Learned estimates of DFT results for real and hypothetical materials (not first-principles results).

With ML-r²SCAN+U, we obtain for Pb₂FeTaO₆ (No. 107) a hole density-of-states effective mass of 1.50 m_0. Calculations on AgReAs₂F₂ (No. 62) with ML-r²SCAN+rVV10 yield a hole density-of-states effective mass of 1.80 m_0. With ML-DFT-r2SCAN, we obtain for Ca2HTeO6 (P1) a hole density-of-states effective mass of 9.7 m_0. Calculations on C18H13BrO2Se (P21) with ML-r²SCAN+rVV10 yield a hole density-of-states effective mass of 7.8 m_0. With ML-DFT-r2SCAN, we obtain for Cs3Bi2(VO3)3H6 (C2/c) a hole density-of-states effective mass of 10.2 m_0. With ML-r²SCAN+rVV10, we obtain for C₁₂H₁₄AgN₇O₃ (No. 15) a hole density-of-states effective mass of 8.5 m_0. Calculations on Cu₂SeO₃ (No. 19) with ML-r²SCAN+rVV10 yield a hole density-of-states effective mass of 5.7 m_0. Calculations on C₂₀H₁₈N₂O₆ (No. 2) with ML-r²SCAN+rVV10 yield a hole density-of-states effective mass of 8.1 m_0. With ML-r²SCAN+rVV10, we obtain for Pb₂InAlSe₅ (No. 36) a hole density-of-states effective mass of 1.29 m_0. Calculations on Cs2PdI2F4 (I4/mmm) with ML-r²SCAN+rVV10 yield a hole density-of-states effective mass of 4.2 m_0. With ML-DFT-r2SCAN, we obtain for LiTiO(VO4) (Pnma) a hole density-of-states effective mass of 6.4 m_0. Calculations on Pr₂CoSnO₆ (No. 14) with ML-r²SCAN+U yield a hole density-of-states effective mass of 4.2 m_0. With ML-r²SCAN+U, we obtain for Ba₃RhScO₆ (No. 167) a hole density-of-states effective mass of 7.3 m_0. With ML-DFT-r2SCAN, we obtain for VO₂(IO₃) (No. 9) a hole density-of-states effective mass of 4.9 m_0. Calculations on Y2MnCrO6 (P21/c) with ML-r²SCAN+U yield a hole density-of-states effective mass of 3.67 m_0. Calculations on KLiPbF₆ (No. 163) with ML-DFT-r2SCAN yield a hole density-of-states effective mass of 33.9 m_0. With ML-r²SCAN+rVV10, we obtain for Sr2Zn2P3 (C2/m) a hole density-of-states effective mass of 0.87 m_0. With ML-r²SCAN+U+rVV10, we obtain for C₁₀H₁₆Eu₂Ru₄I₂O₂₂ (No. 5) a hole density-of-states effective mass of 7.7 m_0. With ML-DFT-r2SCAN, we obtain for Sr2Al2S5 (P21/c) a hole density-of-states effective mass of 3.17 m_0. With ML-r²SCAN+rVV10, we obtain for SInTe₂ (No. 9) a hole density-of-states effective mass of 2.28 m_0. With ML-r²SCAN+rVV10, we obtain for CaK₂Br₄ (No. 12) a hole density-of-states effective mass of 3.9 m_0. With ML-r²SCAN+rVV10, we obtain for Cs₃Ag₃Nb₂S₈ (No. 5) a hole density-of-states effective mass of 3.02 m_0. With ML-DFT-r2SCAN, we obtain for Pb₅HfTi₄O₁₅ (No. 35) a hole density-of-states effective mass of 0.89 m_0. Calculations on PdMoO4 (C2/c) with ML-DFT-r2SCAN yield a hole density-of-states effective mass of 4.4 m_0.